Estimates, from a fitted model

Columns: ML-estimated band gap [eV]; ML-estimated heat of formation [eV/atom]; ML-estimated dielectric constant; ML-estimated high-frequency dielectric constant
Br3H4HgN [P4/mmm] = 3.07 -0.50 8.7 3.6
Cd4As1.94P0.06Br3 = 1.88 -0.61 12.6 6.0
GeFeSe = 0.54 -0.31 20.8 15
Tl2InAlS4 = 2.50 -0.81 27.3 6.4
Li3CaMnC3 = 1.20 -0.16 14.9 7.5
CPS4 = 3.04 -0.07 5.7 4.4
TeTi0.06Sn1.94S = 0.61 -0.40 49.3 19
NiAgPO4 = 3.82 -1.76 8.8 3.4
Li10Hg4Si4O17 = 3.82 -2.24 8.8 3.2
Li2TePbO6 = 2.90 -1.52 15.9 4.1
Ce1.97Nd0.03O3 = 2.50 -3.77 20.9 4.2
BaCeAg0.04Cu0.96S3 = 1.85 -1.96 15.4 6.0
Mn3Te2WO10 = 3.05 -1.79 17.3 4.3
Ba2Mn0.54Nd0.46O6Te = 2.66 -2.59 17.2 4.1
LiIn3Te3S2 = 1.73 -0.68 10.8 6.8
Ca0.5Ba0.5Te = 3.30 -1.95 10.9 5.6